Estimated by a model fitted to DFT

formula & space group & system & functional & result \\
\hline
alpha-quartz SiO2 & P3221 & Al on Si's site next to Cd on Si's site & ML-HSE06 hybrid DFT & binding energy (positive if they attract) (Al_Si(-1) + Cd_Si(0) → Al_Si–Cd_Si(-1)) 0.86 eV \\
zinc-blende ZnSe & - & interstitial molybdenum (Mo$_{i}$) diffusion, charge state +2 & ML-estimated r2SCAN meta-GGA & migration barrier 1.09 eV \\